Sr0.5Pb0.5ZrO3/SrHfO3 on BiInO3(001) by an ML model of a dielectric-dependent hybrid with spin–orbit coupling (remark: this method failed a lab check) → electron barrier from the first layer into the second 0.80 eV
interface of Pb0.5Sr0.5SnO3 with Ba0.5Sr0.5Hf0.75Ti0.25O3, pseudomorphic on La0.5Y0.5ScO3(001) by an ML model of a dielectric-dependent hybrid with spin–orbit coupling (remark: this method failed a lab check) → electron barrier from the first layer into the second 0.53 eV
interface of β-In0.5Al1.5O3 with β-Ga1.5In0.5O3, pseudomorphic on β-Al0.25In0.25Ga1.5O3(001) by an ML model of a dielectric-dependent hybrid with spin–orbit coupling (remark: this method failed a lab check) → electron barrier from the first layer into the second -1.09 eV
interface of β-Al0.5In0.25Ga1.25O3 with β-Al1.25In0.25Ga0.5O3, pseudomorphic on β-Al0.25Ga1.75O3(010) by an ML model of a dielectric-dependent hybrid with spin–orbit coupling (remark: this method failed a lab check) → electron barrier from the first layer into the second 0.53 eV
interface of β-Ga0.5Al1.5O3 with β-AlGaO3, pseudomorphic on β-Al0.25Ga1.75O3(001) by an ML model of a dielectric-dependent hybrid with spin–orbit coupling (remark: this method failed a lab check) → electron barrier from the first layer into the second -0.39 eV
interface of SrHfO3 with KNb0.75Ta0.25O3, pseudomorphic on KTaO3(001) by an ML model of a dielectric-dependent hybrid with spin–orbit coupling (remark: this method failed a lab check) → electron barrier from the first layer into the second -2.97 eV
interface of SrTi0.25Sn0.75O3 with AgSb0.75Ta0.25O3, pseudomorphic on BaSnO3(001) by an ML model of a dielectric-dependent hybrid with spin–orbit coupling (remark: this method failed a lab check) → electron barrier from the first layer into the second -2.14 eV
PbZrO3/KTaO3 on KTaO3(001) by an ML model of a dielectric-dependent hybrid with spin–orbit coupling (remark: this method failed a lab check) → electron barrier from the first layer into the second -0.34 eV
interface of β-Ga1.5In0.5O3 with β-Ga2O3, pseudomorphic on β-Ga2O3(001) by an ML model of a dielectric-dependent hybrid with spin–orbit coupling (remark: this method failed a lab check) → electron barrier from the first layer into the second 0.34 eV
BaSnO3/BiAl0.5Sc0.5O3 on PbZrO3(001) by an ML model of a dielectric-dependent hybrid with spin–orbit coupling (remark: this method failed a lab check) → electron barrier from the first layer into the second 1.10 eV
interface of LaGaO3 with K0.5Ag0.5Ta0.5Nb0.5O3, pseudomorphic on PbTiO3(001) by an ML model of a dielectric-dependent hybrid with spin–orbit coupling (remark: this method failed a lab check) → electron barrier from the first layer into the second -2.31 eV
KTaO3/CaTiO3 on K0.5Ag0.5Ta0.75Sb0.25O3(001) by an ML model of a dielectric-dependent hybrid with spin–orbit coupling (remark: this method failed a lab check) → electron barrier from the first layer into the second 0.15 eV
interface of β-Ga0.75Al1.25O3 with β-Al0.25In0.5Ga1.25O3, pseudomorphic on β-In0.5Ga1.5O3(001) by an ML model of a dielectric-dependent hybrid with spin–orbit coupling (remark: this method failed a lab check) → electron barrier from the first layer into the second -1.03 eV
interface of Y0.5La0.5ScO3 with KNbO3, pseudomorphic on BaTiO3(001) by an ML model of a dielectric-dependent hybrid with spin–orbit coupling (remark: this method failed a lab check) → electron barrier from the first layer into the second -3.30 eV
interface of β-Ga1.25Al0.75O3 with β-Ga1.75In0.25O3, pseudomorphic on β-Al0.5In0.25Ga1.25O3(010) by an ML model of a dielectric-dependent hybrid with spin–orbit coupling (remark: this method failed a lab check) → electron barrier from the first layer into the second -0.97 eV
interface of KNb0.75Ta0.25O3 with Sr0.5Ba0.5TiO3, pseudomorphic on Sr0.5Pb0.5Zr0.25Hf0.75O3(001) by an ML model of a dielectric-dependent hybrid with spin–orbit coupling (remark: this method failed a lab check) → electron barrier from the first layer into the second 0.33 eV
interface of β-Al0.75In0.5Ga0.75O3 with β-AlGaO3, pseudomorphic on β-Al0.5Ga1.5O3(010) by an ML model of a dielectric-dependent hybrid with spin–orbit coupling (remark: this method failed a lab check) → electron barrier from the first layer into the second 1.24 eV
interface of NaSbO3 with KTaO3, pseudomorphic on YScO3(001) by an ML model of a dielectric-dependent hybrid with spin–orbit coupling (remark: this method failed a lab check) → electron barrier from the first layer into the second 1.19 eV
LaAl0.75Y0.25O3/NaNb0.75Sb0.25O3 on KTaO3(001) by an ML model of a dielectric-dependent hybrid with spin–orbit coupling (remark: this method failed a lab check) → electron barrier from the first layer into the second -2.85 eV
Na0.5Ag0.5Ta0.5Nb0.5O3/PbTiO3 on SrTiO3(001) by an ML model of a dielectric-dependent hybrid with spin–orbit coupling (remark: this method failed a lab check) → electron barrier from the first layer into the second 0.03 eV
NaNbO3/YAlO3 on PbTiO3(001) by an ML model of a dielectric-dependent hybrid with spin–orbit coupling (remark: this method failed a lab check) → electron barrier from the first layer into the second 3.39 eV
interface of Pb0.5Ba0.5SnO3 with SrTi0.25Zr0.75O3, pseudomorphic on SrTiO3(001) by an ML model of a dielectric-dependent hybrid with spin–orbit coupling (remark: this method failed a lab check) → electron barrier from the first layer into the second 1.17 eV
β-Ga2O3/β-AlGaO3 on β-Al1.25Ga0.75O3(−201) by an ML model of a dielectric-dependent hybrid with spin–orbit coupling (remark: this method failed a lab check) → electron barrier from the first layer into the second 0.92 eV
interface of Pb0.5Ba0.5SnO3 with BaTi0.75Sn0.25O3, pseudomorphic on BaTiO3(001) by an ML model of a dielectric-dependent hybrid with spin–orbit coupling (remark: this method failed a lab check) → electron barrier from the first layer into the second 0.21 eV